Compound	Symmetry	Method	Average electron effective mass [m₀]
As₄OS₃Zn	I2₁2₁2₁, No. 24	ML-r²SCAN	0.78
Cl₆H₂Ru	C2/c, No. 15	ML-r2SCAN+rVV10	12.3
B₃BaLiO₆	Pna2₁, No. 33	ML-r2SCAN, without spin-orbit coupling, over all directions	0.62
Ba₆BrCa₄F₁₆I₃	R3̄, No. 148	ML-r2SCAN+rVV10	0.71
Bi₉La₆O₃₅Pa₅	P1̄, No. 2	ML-r²SCAN	7.3
Cs₉SbTe₃	F4̄3m, No. 216	ML-r2SCAN+rVV10	0.33
MnInTeO6	C2/c	ML-r2SCAN+U	1.47
K2Mo3Cl9	C2/m	ML-r2SCAN+rVV10	17.0
NaC₃H₂O₃N₃·H₂O	P1̄, No. 2	ML-r2SCAN+rVV10	5.7
Se₃Sn₂Sr	P3̄m1, No. 164	ML-r2SCAN+rVV10	0.216
BaF₇V	P2₁/m, No. 11	ML-r²SCAN	21.9
Cd₄SiTe₆	Cc, No. 9	ML-r2SCAN+rVV10	0.158
As₃Se₆Y₇	P3̄1m, No. 162	ML-r²SCAN	0.40
AuGe₂O₅	C2/c, No. 15	ML-r2SCAN+rVV10	2.9
WRe3ON7H4	Pm	ML-r²SCAN	0.55
Ag3B6O10Br	Imm2	ML-r²SCAN	0.59
Cu₂FeSiTe₄	P1, No. 1	ML-r²SCAN	3.0
IrRbSe₄Sn	Imma, No. 74	ML-r²SCAN	0.46
BaZnTiF7	P21/c	ML-r2SCAN+U	35
At₂Li₂MgSe₆Si	Pc, No. 7	ML-r2SCAN+rVV10	0.63
CuHoPbSe₃	Pnma, No. 62	ML-r²SCAN	0.65
CsDyGeI₆	P312, No. 149	ML-r2SCAN+rVV10	2.38
Na₂Ni(C₅Se₅)₂·6H₂O	P1̄, No. 2	ML-r2SCAN+U+rVV10	3.0
Cs₂F₇Hf₂O₄P	P3m1, No. 156	ML-r²SCAN	4.5